Predictions of a model fitted to DFT for possibly hypothetical materials (not first-principles results):

Formula; Symmetry; Method; gap to the next-higher conduction band [eV]
W₂Si₃As₃SeS₃; P6̄; ML-r2SCAN+rVV10; 0.1
ordered Sr₀.₅Ca₀.₅HfN₂; P1; ML-DFT-r2SCAN; 1.1